Surrogate-model predictions

ML-estimated r2SCAN+rVV10 run on P42/mnm Ti2N(210) on Pmmn CrSBr(001) (remark: this method failed a lab check: work of separation) finished: work of separation = 0.7 J/m²
ML-estimated r2SCAN+rVV10 run on ScAl₃(111)/Nb₅Si₃(101) finished: work of separation = 3.1 J/m²
ML-estimated r2SCAN+rVV10 run on Fe₃Al(100)/MgAl₂C₂(0001) (remark: this method failed a lab check: work of separation) finished: work of separation = 2.7 J/m²
ML-estimated r2SCAN+rVV10 run on Im-3m Li(100) on Cmcm YGe3(001) finished: work of separation = 1.9 J/m²
ML-estimated r2SCAN+rVV10 run on Y(0001) on top of Ru-terminated RuSi(111) (caesium chloride structure) (remark: this method has passed no lab check, and failed one on pairs that react) finished: work of separation = 3.9 J/m²
ML-estimated r2SCAN+rVV10 run on LiI(100)/SrF₂(111) finished: work of separation = 0.4 J/m²
ML-estimated r2SCAN+rVV10 run on In(101)/monoclinic MoO₂(101̄) finished: work of separation = 0.9 J/m²
ML-estimated r2SCAN+rVV10 run on Hf(0001)/CdTe(100) (remark: this method failed a lab check: work of separation) finished: work of separation = 2 J/m²
ML-estimated r2SCAN+rVV10 run on Al(110)/CuInS₂(110) (remark: this method failed a lab check: work of separation) finished: work of separation = 1.2 J/m²
ML-estimated r2SCAN+rVV10 run on P63/mmc V2AlC(0001) on Pnma HfSi(001) finished: work of separation = 4 J/m²
ML-estimated r2SCAN+rVV10 run on TiSi₂(021) [Cmcm]/Au(100) finished: work of separation = 2.7 J/m²
ML-estimated r2SCAN+rVV10 run on AlNbO₄(201̄)/Rb₂S₃(010) finished: work of separation = 0.6 J/m²
ML-estimated r2SCAN+rVV10 run on Fm-3m Li3Sb(111) on P42/mnm CoF2(100) finished: work of separation = 1.2 J/m²
ML-estimated r2SCAN+rVV10 run on Hf₃Al₃C₅(0001)/PdTe₂(0001) finished: work of separation = 1.9 J/m²
ML-estimated r2SCAN+rVV10 run on Tm(0001)/Nb₂GaC(0001) finished: work of separation = 3.6 J/m²
ML-estimated r2SCAN+rVV10 run on Ti₂InN(0001)/MgPSe₃(0001) (remark: this method failed a lab check: work of separation) finished: work of separation = 3.4 J/m²
ML-estimated r2SCAN+rVV10 run on Fm-3m LaN(100) on I41/amd ThCl4(001) finished: work of separation = 0.8 J/m²
ML-estimated r2SCAN+rVV10 run on Pnma ZrGe(010) on P4/mmm PdHg(110) finished: work of separation = 2.2 J/m²
ML-estimated r2SCAN+rVV10 run on Pm-3m TaIr3(100) on Im-3m W(110) finished: work of separation = 6.3 J/m²
ML-estimated r2SCAN+rVV10 run on Mo₂B(001)/Cu₆Sn₅(001) finished: work of separation = 3.2 J/m²
ML-estimated r2SCAN+rVV10 run on Na(111)/Ti₂AlN(0001) finished: work of separation = 1.6 J/m²
ML-estimated r2SCAN+rVV10 run on C2/m CuAl(11-2) on Pm-3m Ni3Si(110) finished: work of separation = 4.5 J/m²
ML-estimated r2SCAN+rVV10 run on CuS(0001)/Yb(110) finished: work of separation = 2.6 J/m²
ML-estimated r2SCAN+rVV10 run on AlTi₄N₃(0001)/Mn₂Au(001) finished: work of separation = 3.8 J/m²